Estimated by a model fitted to DFT

ML-r2SCAN gives As migration by the vacancy mechanism in Sc2O3 (space group Ia-3) (bixbyite, on O's site, paired with a vacancy of O, charge -1) a migration barrier of 3.23 eV. surrogate r2SCAN gives interstitial Sb atoms in charge state +1 in Cu2O (space group Pn-3m) (cuprite) a rate-limiting migration barrier of 0.5 eV. ML-estimated HSE06 gives Sb substituting for Ga as a nearest neighbour of a single H interstitial in β-Ga2O3 (space group C2/m) (remark: shallow levels aren't counted) a thermodynamic +3/+1 level above the valence band of 2.89 eV. estimated HSE06 predicts that a single Pt atom replacing C and the K-on-C substitution side by side in diamond (remark: shallow levels aren't counted) has a 0/-1 thermodynamic level (from VBM) of 2.1 eV. ML-predicted HSE06 gives substitutional P on the O sublattice beside C on the Al site in α-Al2O3 (remark: shallow levels aren't counted) a transition level above valence band (+4/+2) of 2.05 eV. ML-predicted r2SCAN predicts that the +3 state of mobile interstitial Fe in ZnTe (zinc-blende) has a migration barrier of 0.9 eV. estimated HSE06 gives a nearest-neighbor pair of lanthanum substituting for zirconium and boron at a zirconium site in monoclinic ZrO2 (remark: shallow levels aren't counted) a +1/0 charge-state transition energy above the VBM of 0.61 eV. estimated HSE06 gives one O atom in an interstitial position in the first coordination shell of an extra O atom between lattice sites in wurtzite GaN (space group P63mc) (remark: shallow levels aren't counted) a transition level below conduction band (0/-2) of 0.72 eV. ML-HSE06 gives the nearest-neighbour pair of In at a site normally held by Si and As occupying one Si site in SiGe, ordered as zinc blende (the real alloy is random) a binding energy (Fermi level at the valence band's top) of 0.29 eV. ML-predicted HSE06 predicts that a Li_Hf substitution paired with a K interstitial in monoclinic HfO2 (space group P21/c) (remark: shallow levels aren't counted) has a 0/-2 ionization level above the VBM of 1.54 eV. ML-predicted HSE06 predicts that B on Al's site next to interstitial Co in wurtzite AlN (remark: shallow levels aren't counted) has a +3/+2 ionization level above the VBM of 0.35 eV. ML-estimated HSE06 predicts that In substituting for Cd and interstitial N on neighbouring sites in zinc-blende CdTe (space group F-43m) has a binding energy (positive if they attract) (between neutral defects) of 1.5 eV. ML-r2SCAN gives Hf_int with charge +4 in Si (diamond-cubic) a migration energy of 1.66 eV. estimated HSE06 gives the nearest-neighbour configuration of an extra K atom between lattice sites and a single Mg atom replacing Ca in alpha-CaF2 (remark: shallow levels aren't counted) a position of the +1/0 level above the VBM of 8.77 eV. surrogate HSE06 predicts that a nearest-neighbor pair of substitutional niobium on the zinc sublattice and an Ag_Zn substitution in wurtzite ZnO has a binding energy associated with Ag_Zn(-1) + Nb_Zn(+3) → Ag_Zn–Nb_Zn(+2) of 1.51 eV. ML-HSE06 predicts that an interstitial H atom with one Sn atom in place of a host Si atom as its nearest neighbour in 4H-SiC has a E_B (neutral) of 0.13 eV.